Machine-learning estimates, not calculations

surrogate r²SCAN+rVV10 run on Cmcm Nb2B3(010) on Fm-3m ThP(100) finished: work of separation W_sep = 2.51 J/m^2
surrogate r²SCAN+rVV10 run on cubic Laves phase HfMo2(110)/orthorhombic Zr2Se(100) stack finished: work of separation W_sep = 2.7 J/m^2
surrogate r²SCAN+rVV10 run on Pt3Sn(111)/Na2O(110) (remark: this method failed a lab check: a work of adhesion's change between two substrates) finished: work of separation W_sep = 1.16 J/m^2
surrogate r²SCAN+rVV10 run on monoclinic ZnSiO3(100)/rhombohedral LiRhO2(0001) stack finished: work of separation W_sep = 2.24 J/m^2
surrogate r²SCAN+rVV10 run on CrB-type NiB(010)/cubic CsF(100) stack (remark: this method failed a lab check: work of separation) finished: work of separation W_sep = 0.33 J/m^2
surrogate r²SCAN+rVV10 run on tetragonal Sn(101)/hexagonal K3P(10-10) stack (remark: this method failed a lab check: work of separation) finished: work of separation W_sep = 0.8 J/m^2
surrogate r²SCAN+rVV10 run on tetragonal ZnF2(110)/cubic CdTe(100) stack finished: work of separation W_sep = 0.4 J/m^2
surrogate r²SCAN+rVV10 run on hexagonal MoN(10-10)/B2 LiTl(110) stack finished: work of separation W_sep = 1.68 J/m^2
surrogate r²SCAN+rVV10 run on Fm-3m Pt(110) on Pm-3n Mo3Ga(100) finished: work of separation W_sep = 5.7 J/m^2
surrogate r²SCAN+rVV10 run on P63/mmc Pt2B(0001) on I4/mmm SrO2(001) (remark: this method failed a lab check: work of separation) finished: work of separation W_sep = 0.93 J/m^2
surrogate r²SCAN+rVV10 run on Pm-3m YB6(110) on Fm-3m Rb2Te(110) (remark: this method failed a lab check: work of separation) finished: work of separation W_sep = 1.08 J/m^2
surrogate r²SCAN+rVV10 run on P63/mmc Nd(0001) on Fm-3m Ir(111) finished: work of separation W_sep = 4.31 J/m^2
surrogate r²SCAN+rVV10 run on hexagonal LiPd(10-10)/tetragonal CdSnP2(110) stack (remark: this method failed a lab check: work of separation) finished: work of separation W_sep = 2.19 J/m^2
surrogate r²SCAN+rVV10 run on orthorhombic Ru5Si3(100)/tetragonal CuAu(110) stack finished: work of separation W_sep = 3.21 J/m^2
surrogate r²SCAN+rVV10 run on cubic Nb3Ge(111)/orthorhombic Y4C5(010) stack finished: work of separation W_sep = 4.22 J/m^2
surrogate r²SCAN+rVV10 run on Fm-3m PbF2(110) on Fd-3m MgSc2S4(110) finished: work of separation W_sep = 0.86 J/m^2
surrogate r²SCAN+rVV10 run on cubic LaNi2(100)/hexagonal Sm(0001) stack finished: work of separation W_sep = 2.38 J/m^2
surrogate r²SCAN+rVV10 run on I-42m V3S(110) on R-3c TeO3(10-11) (remark: this method failed a lab check: work of separation) finished: work of separation W_sep = 5.63 J/m^2
surrogate r²SCAN+rVV10 run on hexagonal LiO(10-12)/tetragonal Ba2PbO4(001) stack finished: work of separation W_sep = 1.15 J/m^2
surrogate r²SCAN+rVV10 run on cubic RuAl(100)/orthorhombic MgTe2O5(010) stack (remark: this method failed a lab check: work of separation) finished: work of separation W_sep = 1.69 J/m^2
surrogate r²SCAN+rVV10 run on Pm-3m TbMg(111) on P213 RuSi(110) (remark: this method failed a lab check: work of separation) finished: work of separation W_sep = 3.25 J/m^2
surrogate r²SCAN+rVV10 run on I4/m CsAgO(110) on Pbcn MgNb2O6(100) finished: work of separation W_sep = 1.26 J/m^2
surrogate r²SCAN+rVV10 run on post-perovskite CaPtO3(011)/tetragonal KN3(001) stack finished: work of separation W_sep = 1.09 J/m^2
surrogate r²SCAN+rVV10 run on I4/mcm Hf2Si(001) on Fm-3m LiI(100) (remark: this method failed a lab check: work of separation) finished: work of separation W_sep = 0.99 J/m^2
surrogate r²SCAN+rVV10 run on α-Ti3AlC2(0001)/hexagonal Zr(10-11) stack finished: work of separation W_sep = 3.62 J/m^2
surrogate r²SCAN+rVV10 run on hexagonal Tc(0001)/tetragonal Pd4S(100) stack finished: work of separation W_sep = 4.06 J/m^2
surrogate r²SCAN+rVV10 run on γ-Ca2GeO4(010)/tetragonal CuAlS2(101) stack finished: work of separation W_sep = 1.71 J/m^2
surrogate r²SCAN+rVV10 run on tetragonal MoSi2(101)/cubic InAs(110) stack (remark: this method failed a lab check: work of separation) finished: work of separation W_sep = 1.58 J/m^2
surrogate r²SCAN+rVV10 run on hexagonal Mo2GaC(0001)/cubic LuRh2(110) stack finished: work of separation W_sep = 4.75 J/m^2
surrogate r²SCAN+rVV10 run on cubic Laves phase YRh2(110)/NaCl-type ThP(100) stack finished: work of separation W_sep = 2.83 J/m^2
surrogate r²SCAN+rVV10 run on Sr(111)/KBr(001) (remark: this method failed a lab check: a work of adhesion's change between two substrates) finished: work of separation W_sep = 0.22 J/m^2
surrogate r²SCAN+rVV10 run on Im-3m Li(110) on P63/mmc RhTe(10-11) finished: work of separation W_sep = 1.92 J/m^2